Machine-learning estimates, not calculations

At the ML-predicted HSE06 level, a substitutional Ta impurity at the Hf site neighboring a substitutional Cd impurity at the Zr site (Ta_Hf–Cd_Zr) in HZO in Pc (ordered alloy phase) shows a complex binding energy (EF = Ev + Eg/2, > 0 is attractive) of 0.53 eV. According to ML-predicted HSE06, H at an interstitial site neighboring a substitutional C impurity at the Mo site (H_i–C_Mo) in 2H-molybdenum disulfide has a complex binding energy (neutral defects, > 0 is attractive) of 2.21 eV. At the ML-predicted HSE06 level, a vacancy of Si next to interstitial K in α-quartz SiO2 in P3221 shows a complex binding energy (Vac_Si (q = -3) + K_i (q = +1) → (Vac_Si–K_i) (q = -2), > 0 is attractive) of 5.12 eV. At the ML-predicted HSE06 level, a native O interstitial neighboring a substitutional Re impurity at the Al site (O_i–Re_Al) in alpha-alumina in R-3c shows a complex binding energy (Re_Al (q = +3) + O_i (q = 0) → (Re_Al–O_i) (q = +3), > 0 is attractive) of 0.27 eV. At the ML-HSE06 level, K at an interstitial site neighboring a substitutional Sc impurity at the Si site (K_i–Sc_Si) in hafnium silicate in I41/amd shows a complex binding energy (Sc_Si (q = -1) + K_i (q = -1) → (Sc_Si–K_i) (q = -2), > 0 is attractive) of 0.06 eV. According to surrogate HSE06, a substitutional W impurity at the Be site neighboring a substitutional Cu impurity at the Be site (W_Be–Cu_Be) in wurtzite beryllium oxide in P63mc has a complex binding energy (Cu_Be (q = -1) + W_Be (q = +1) → (Cu_Be–W_Be) (q = 0), > 0 is attractive) of 1.12 eV. At the ML-predicted HSE06 level, In on Ge's site next to Ti on Ge's site in rutile GeO2 in P42/mnm shows a complex binding energy (In_Ge (q = 0) + Ti_Ge (q = 0) → (In_Ge–Ti_Ge) (q = 0), > 0 is attractive) of 0.11 eV. According to ML-estimated HSE06, a substitutional Zr impurity at the Ga site neighboring a substitutional P impurity at the Ga site (Zr_Ga–P_Ga) in monoclinic gallium oxide has a complex binding energy (neutral defects, > 0 is attractive) of 0.4 eV. According to estimated HSE06, a substitutional Li impurity at the Sn site neighboring a substitutional Cl impurity at the O site (Li_Sn–Cl_O) in α-tin monoxide in P4/nmm has a complex binding energy (EF = Ev + Eg/2, > 0 is attractive) of 0.64 eV. According to ML-predicted HSE06, interstitial Co next to interstitial K in ZrSiO4 in I41/amd has a complex binding energy (Co_i (q = +1) + K_i (q = +1) → (Co_i–K_i) (q = +2), > 0 is attractive) of -0.18 eV. At the ML-predicted HSE06 level, a substitutional Ti impurity at the W site neighboring a substitutional C impurity at the S site (Ti_W–C_S) in tungstenite (tungsten disulfide) in P63/mmc shows a complex binding energy (n-type limit, EF = Ec, > 0 is attractive) of -1.15 eV. At the ML-predicted HSE06 level, K on C's site next to interstitial N in 3C-SiC in F-43m shows a complex binding energy (K_C (q = +1) + N_i (q = 0) → (K_C–N_i) (q = +1), > 0 is attractive) of 1.84 eV.